A fitted model's guesses

Q: What does ML-r2SCAN give for NdSbSiO₆ (P4₃, tetragonal)?
A: The electronic permittivity is 3.71.

Task: estimate the ML-HSE06 on a learned potential's paths result for oxygen vacancy diffusion in LuSc₃O₆ (Ia-3, cubic) (ion charge: -2, path: the easiest).
Answer: migration barrier 0.83 eV

Q: What does ML-r²SCAN with HSE06 band edges give for a cobalt distannide/gallium phosphide (110) Schottky junction (remark: this method failed a lab check)?
A: The electron barrier is 1.30 eV.

Q: What does ML-r2SCAN give for a scandium/4H-SiC(0001) Schottky junction?
A: The interface energy is -0.66 J/m².

Q: What does ML-r²SCAN+U give for BaHfTiO₅ (C2/c, monoclinic) (remark: without LO-TO splitting)?
A: The highest zone-center phonon is 851 cm⁻¹.

Task: estimate the ML-r²SCAN with HSE06 band edges result for a hydrogen interstitial (Hᵢ) in silver vanadium oxide (C2/m, monoclinic) (remark: further charges may be stable).
Answer: transition level above valence band (+1/0) 1.88 eV

Task: estimate the ML-r2SCAN result for a dilute Ge dopant in strontium (Im-3m, cubic).
Answer: heat of solution from its element -0.63 eV

Task: estimate the ML-r²SCAN+rVV10 with HSE06 band edges result for a film of chromium(110) on zinc tungstate (010).
Answer: electron barrier 0.41 eV

Q: What does ML-r²SCAN+rVV10 with HSE06 band edges give for P6₃/mmc lanthanum(0001)/Pnma lanthanum ferrite (110), coincidence cell 3 (remark: this method failed a lab check)?
A: The electron barrier is 1.00 eV.

Task: estimate the ML-r²SCAN+rVV10 result for the (010) surface of Cu₅InO₄ (C2/c, monoclinic).
Answer: ionization energy 5.06 eV

Q: What does ML-r2SCAN give for Zr₂₂.₄Al₁₁B₄.₆O₄₉.₆N₁₂.₄ glass (remark: a learned potential made the glass)?
A: The static dielectric constant is 18.8.

Q: What does an ML model of a dielectric-dependent hybrid + spin-orbit coupling give for the Ba₀.₅Ca₀.₅Zr₀.₇₅Sn₀.₂₅O₃/lanthanum scandate interface, coherently strained to (001)-oriented PrScO₃ (remark: this method failed a lab check)?
A: The hole barrier from the first layer into the second is -0.66 eV.

Q: What does ML-r²SCAN with HSE06 band edges give for a gold diantimonide/AlGaN₂(0001) Schottky junction (remark: this method failed a lab check)?
A: The electron barrier is 1.44 eV.

Q: What does an ML model of a learned potential give for Si₂₀.₈Y₁₆.₁La₂.₄O₄₃.₇N₁₇ glass?
A: The density is 4.10 g/cm³.

Task: estimate the ML-r²SCAN+rVV10 result for the (103) surface of Ra₃Sc₂S₆ (I4/mmm, tetragonal) (from the bulk band edges).
Answer: ionization energy 4.26 eV

Task: estimate the ML-r2SCAN result for PaPtGa (F-43m, cubic).
Answer: plasma frequency 1.41 eV

Q: What does ML-r²SCAN with hybrid band edges give for amorphous Ta₀.₈Zr₀.₂O₂.₄/monolayer tungsten disulfide (remark: a learned potential made the glass; this method failed a lab check)?
A: The electron barrier is 0.76 eV.

Task: estimate the ML-HSE06 + spin-orbit coupling result for the InP₀.₀₆₂₅As₀.₉₃₇₅/aluminum antimonide interface, coherently strained to (001)-oriented InP (remark: this method failed a lab check).
Answer: hole barrier from the first layer into the second -0.35 eV

Q: What does ML-r²SCAN+rVV10 with HSE06 band edges give for I-43d thorium(IV) phosphide (110)/P6₃mc gallium nitride (11-20)?
A: The valence offset (film less substrate) is 1.55 eV.

Q: What does ML-r²SCAN+rVV10 give for magnesium indium selenide (P-1, triclinic) (remark: without LO-TO splitting)?
A: The highest zone-center phonon is 282 cm⁻¹.

Task: estimate the ML-PBEsol result for Y₂Pd₃PtGe₄ (P6₃/mcm, hexagonal).
Answer: phonon-limited resistivity at 300 K 31.7 μΩ cm

Task: estimate the ML model of a dielectric-dependent hybrid + spin-orbit coupling result for the BaTi₀.₂₅Sn₀.₇₅O₃/Sr₀.₅Ba₀.₅ZrO₃ interface, coherently strained to (001)-oriented PbZrO₃ (remark: this method failed a lab check).
Answer: hole barrier from the first layer into the second 0.17 eV

Task: estimate the ML-r²SCAN with hybrid band edges result for amorphous Ba0.8Hf0.2O1.2 on GaN (remark: a learned potential made the glass; this method failed a lab check).
Answer: electron barrier 1.17 eV

Task: estimate the ML-r2SCAN result for SrMg2BeH4Br4 (P-1).
Answer: hole mass 2.63 m_e